A fitted model's guesses for possibly hypothetical materials (not first-principles results)

MgAgP (Pnma), Mg on Ag's site, in the growth that favours it most by ML-r²SCAN with HSE06 band edges (remark: further charges may be stable) → energy of formation for net charge +1 with the electron chemical potential at the VBM 0.50 eV
SnNb₂O₆ (C2/c), substitutional Mn on the Nb site (Mn_Nb), at the allowed chemical potentials that minimize its formation energy by ML-r²SCAN with HSE06 band edges (remark: further charges may be stable) → energy of formation for net charge +1 with the electron chemical potential at the VBM 0.69 eV
BaZn₂(AsO₄)₂ (P2₁/c), substitutional C on the O site (C_O), at the allowed chemical potentials that minimize its formation energy by ML-r²SCAN with HSE06 band edges (remark: further charges may be stable) → energy of formation for net charge +1 with the electron chemical potential at the VBM 2.39 eV
Ca₄TiGe₃O₁₂ (R-3), Ti-on-Ca antisite (Ti_Ca), at the allowed chemical potentials that minimize its formation energy by ML-r²SCAN with HSE06 band edges (remark: further charges may be stable) → energy of formation for net charge +1 with the electron chemical potential at the VBM -1.64 eV
SnSe₂ (P2₁/c), native Sn interstitial (Snᵢ), at the allowed chemical potentials that minimize its formation energy by ML-r²SCAN+rVV10 with HSE06 band edges (remark: further charges may be stable) → energy of formation for net charge +1 with the electron chemical potential at the VBM 0.48 eV
SrSiN₂ (Cmce), Si vacancy (V_Si), at the allowed chemical potentials that minimize its formation energy by ML-r²SCAN with HSE06 band edges (remark: further charges may be stable) → energy of formation for net charge +1 with the electron chemical potential at the VBM 4.66 eV
Ba₂MgAs₂ (Cmc2₁), substitutional K on the Ba site (K_Ba), at the allowed chemical potentials that minimize its formation energy by ML-r²SCAN+rVV10 with HSE06 band edges (remark: further charges may be stable) → energy of formation for net charge +1 with the electron chemical potential at the VBM 1.64 eV
Ag2ZnSiTeSe3 (Cm), Al on Zn's site, in the growth that favours it most by ML-r²SCAN with HSE06 band edges (remark: further charges may be stable) → energy of formation for net charge +1 with the electron chemical potential at the VBM 0.13 eV
CaZnSi2O6 (C2/c), Ca on Zn's site, in the growth that favours it most by ML-r²SCAN with HSE06 band edges (remark: further charges may be stable) → energy of formation for net charge +1 with the electron chemical potential at the VBM -0.28 eV
ZrF4 (P21/c), interstitial H, in the growth that favours it most by ML-r²SCAN with HSE06 band edges (remark: further charges may be stable) → energy of formation for net charge +1 with the electron chemical potential at the VBM -3.86 eV
LuInO₃ (R32), Lu vacancy (V_Lu), at the allowed chemical potentials that minimize its formation energy by ML-r²SCAN with HSE06 band edges (remark: further charges may be stable) → energy of formation for net charge +1 with the electron chemical potential at the VBM 5.28 eV
Sr₃Au₂O₆ (I4/mmm), substitutional Cl on the O site (Cl_O), at the allowed chemical potentials that minimize its formation energy by ML-r²SCAN with HSE06 band edges (remark: further charges may be stable) → energy of formation for net charge +1 with the electron chemical potential at the VBM 1.09 eV
GdSeF (P2₁/m), F vacancy (V_F), at the allowed chemical potentials that minimize its formation energy by ML-r²SCAN with HSE06 band edges (remark: further charges may be stable) → energy of formation for net charge +1 with the electron chemical potential at the VBM -1.91 eV
Sn₃GeTe₄ (Pm), substitutional F on the Te site (F_Te), at the allowed chemical potentials that minimize its formation energy by ML-r²SCAN+rVV10 with HSE06 band edges (remark: further charges may be stable) → energy of formation for net charge +1 with the electron chemical potential at the VBM 1.23 eV
MgCd₃Te₄ (I-42m), native Te interstitial (Teᵢ), at the allowed chemical potentials that minimize its formation energy by ML-r²SCAN+rVV10 with HSE06 band edges (remark: further charges may be stable) → energy of formation for net charge +1 with the electron chemical potential at the VBM 1.37 eV
AgScTe2 (P3m1), Sc on Ag's site, in the growth that favours it most by ML-r²SCAN+rVV10 with HSE06 band edges (remark: further charges may be stable) → energy of formation for net charge +1 with the electron chemical potential at the VBM 1.49 eV
GeSeS (P2₁/c), substitutional Cl on the S site (Cl_S), at the allowed chemical potentials that minimize its formation energy by ML-r²SCAN+rVV10 with HSE06 band edges (remark: further charges may be stable) → energy of formation for net charge +1 with the electron chemical potential at the VBM -0.28 eV
MgZn3Te4 (I-42m), Al on Zn's site, in the growth that favours it most by ML-r²SCAN+rVV10 with HSE06 band edges (remark: further charges may be stable) → energy of formation for net charge +1 with the electron chemical potential at the VBM -1.10 eV
Bi₃SbO₇ (P-1), substitutional Cl on the O site (Cl_O), at the allowed chemical potentials that minimize its formation energy by ML-r²SCAN with HSE06 band edges (remark: further charges may be stable) → energy of formation for net charge +1 with the electron chemical potential at the VBM 0.03 eV
mazorite (Ba₃(PO₄)₂), substitutional K on the Ba site (K_Ba), at the allowed chemical potentials that minimize its formation energy by ML-r²SCAN with HSE06 band edges (remark: further charges may be stable) → energy of formation for net charge +1 with the electron chemical potential at the VBM 1.08 eV
Sr₃In₂Hf₃O₁₂ (Ia-3d), In-on-Sr antisite (In_Sr), at the allowed chemical potentials that minimize its formation energy by ML-r²SCAN with HSE06 band edges (remark: further charges may be stable) → energy of formation for net charge +1 with the electron chemical potential at the VBM -2.09 eV
AgInS₂ (I-42d), substitutional Cl on the S site (Cl_S), at the allowed chemical potentials that minimize its formation energy by ML-r²SCAN with HSE06 band edges (remark: further charges may be stable) → energy of formation for net charge +1 with the electron chemical potential at the VBM -0.29 eV
TeMoO₆ (Amm2), H at an interstitial site (Hᵢ), at the allowed chemical potentials that minimize its formation energy by ML-r²SCAN with HSE06 band edges (remark: further charges may be stable) → energy of formation for net charge +1 with the electron chemical potential at the VBM -2.07 eV
ZnMoTeO6 (P21212), F on Te's site, in the growth that favours it most by ML-r²SCAN+rVV10 with HSE06 band edges (remark: further charges may be stable) → energy of formation for net charge +1 with the electron chemical potential at the VBM 2.34 eV
Cd₃ZnS₄ (P-43m), substitutional Er on the Cd site (Er_Cd), at the allowed chemical potentials that minimize its formation energy by ML-r²SCAN with HSE06 band edges (remark: further charges may be stable) → energy of formation for net charge +1 with the electron chemical potential at the VBM -0.79 eV
TiO2 (I41/amd), Nb on Ti's site, in the growth that favours it most by ML-r²SCAN with HSE06 band edges (remark: further charges may be stable) → energy of formation for net charge +1 with the electron chemical potential at the VBM -2.81 eV
VSi2O6 (Pbca), V vacancy, in the growth that favours it most by ML-r²SCAN with HSE06 band edges (remark: further charges may be stable) → energy of formation for net charge +1 with the electron chemical potential at the VBM 4.91 eV
La2O2(SO4) (C2/c), interstitial H, in the growth that favours it most by ML-r²SCAN with HSE06 band edges (remark: further charges may be stable) → energy of formation for net charge +1 with the electron chemical potential at the VBM -2.02 eV
WMoS4 (Amm2), Nb on Mo's site, in the growth that favours it most by ML-r²SCAN+rVV10 with HSE06 band edges (remark: further charges may be stable) → energy of formation for net charge +1 with the electron chemical potential at the VBM 1.09 eV
YF3 (P63/m), interstitial H, in the growth that favours it most by ML-r²SCAN with HSE06 band edges (remark: further charges may be stable) → energy of formation for net charge +1 with the electron chemical potential at the VBM -3.46 eV
Bi2S3 (Pnma), Ti on S's site, in the growth that favours it most by ML-r²SCAN+rVV10 with HSE06 band edges (remark: further charges may be stable) → energy of formation for net charge +1 with the electron chemical potential at the VBM 1.18 eV
AlPO₄ (P3₁21), substitutional S on the O site (S_O), at the allowed chemical potentials that minimize its formation energy by ML-r²SCAN with HSE06 band edges (remark: further charges may be stable) → energy of formation for net charge +1 with the electron chemical potential at the VBM -0.88 eV